Estimates, from a fitted model

# ML-estimated bandgap [eV]; ML-estimated volume modulus [GPa]; ML-estimated atomic volume [Å³ per atom]; ML-estimated static dielectric constant ε(0)
SrHf0.16Ti0.84O3: 3.26 170 12.13 230
K5Na6(CoO2)11: 1.60 120 11.26 9
Ce8Bi2S15: 1.37 67 24.6 25
CsTa0.6Sb0.4S2O8: 3.92 25 16.19 12
CaAg2GeS4 (I-42m): 1.89 48 21.7 12
Pr6S4N2.85O0.15Cl: 2.12 74 22.1 18
Mg2PI: 2.77 40 26.1 11
SnS0.92Se0.08: 1.09 35 24.6 32